Surrogate-model predictions

| Formula | Method | Remark | Work of separation [J m⁻²] |
|---|---|---|---|
| cubic TiW (111) [bcc (111)]/α-Al (110) interface | surrogate r2SCAN+rVV10 | - | 4.4 |
| cubic TmAu (100)/orthorhombic LiC (011) interface | surrogate r2SCAN+rVV10 | this method failed a lab check: work of separation | 1.3 |
| hexagonal Hf<sub>3</sub>Al<sub>3</sub>C<sub>5</sub> (0001)/hexagonal ZnO (0001)B interface | surrogate r2SCAN+rVV10 | this method failed a lab check: work of separation | 4.5 |
| cubic Ir (110)/tetragonal BaSrTi<sub>2</sub>O<sub>6</sub> (100) [perovskite (110)] interface | surrogate r2SCAN+rVV10 | this method failed a lab check: work of separation | 1.9 |
| hexagonal NiSb (10-11)/cubic GaP (110) interface | surrogate r2SCAN+rVV10 | this method failed a lab check: work of separation | 1.5 |
| orthorhombic MoP<sub>2</sub> (111)/tetragonal FeNi (101) interface | surrogate r2SCAN+rVV10 | - | 3.5 |
| I4/m Nb5Se4(110) on Fm-3m Ir(100) | surrogate r2SCAN+rVV10 | - | 2.9 |
| antifluorite Be<sub>2</sub>C (111)/PuBr3-type DyCl<sub>3</sub> (001) interface | surrogate r2SCAN+rVV10 | - | 0.3 |
| Cu(111) on TaB(111) (CrB structure) | surrogate r2SCAN+rVV10 | this method has passed no lab check, and failed one on pairs that react | 3.6 |
| monoclinic Pt<sub>3</sub>Si (110)/trigonal Ti<sub>2</sub>O (01-11) interface | surrogate r2SCAN+rVV10 | - | 4.1 |
| trigonal SiTe<sub>2</sub> (0001)/tetragonal Zr<sub>2</sub>Si (101) interface | surrogate r2SCAN+rVV10 | - | 2.3 |
| Pt (001)/NiSi<sub>2</sub> (111) (fluorite structure) | surrogate r2SCAN+rVV10 | this method has passed no lab check, and failed one on pairs that react | 4.4 |
| Ba (110)/MoB<sub>2</sub> (10−14) (rhombohedral MoB<sub>2</sub> structure) | surrogate r2SCAN+rVV10 | this method has passed no lab check, and failed one on pairs that react | 2.1 |
| rock-salt CdO (100)/cubic BaS (100) interface | surrogate r2SCAN+rVV10 | - | 0.7 |
| pyrite-type PdAs<sub>2</sub> (111)/cubic InAs (111)A interface | surrogate r2SCAN+rVV10 | this method failed a lab check: work of separation | 1.6 |
| orthorhombic HfSi<sub>2</sub> (010)/pyrochlore Gd<sub>2</sub>Ti<sub>2</sub>O<sub>7</sub> (100) interface | surrogate r2SCAN+rVV10 | this method failed a lab check: work of separation | 1.5 |
| P63/mmc Hf2S(0001) on Pm-3m RuAl(110) | surrogate r2SCAN+rVV10 | - | 4.8 |
| R-3m KErS2(10-14) on Pnma CsPbBr3(010) | surrogate r2SCAN+rVV10 | - | 0.6 |
| 1T-PtTe<sub>2</sub> (0001)/α-ZnAl<sub>2</sub>S<sub>4</sub> (111) interface | surrogate r2SCAN+rVV10 | this method failed a lab check: work of separation | 0.7 |
| orthorhombic Ag<sub>3</sub>Sn (001)/hexagonal V<sub>2</sub>AlC (0001) interface | surrogate r2SCAN+rVV10 | - | 3.5 |
| C2/m Ga4GeO8(001) on I-4 Cu2ZnGeTe4(100) | surrogate r2SCAN+rVV10 | - | 0.4 |
| R-3m CaGa2As2(11-20) on F-43m CdS(110) | surrogate r2SCAN+rVV10 | - | 0.8 |
| Ta (110)/SrO (110) (rock salt structure) | surrogate r2SCAN+rVV10 | this method failed a lab check: a work of adhesion's change between two substrates | 2.3 |
| Cmcm LaRh(001) on F-43m InP(100) | surrogate r2SCAN+rVV10 | this method failed a lab check: work of separation | 2.9 |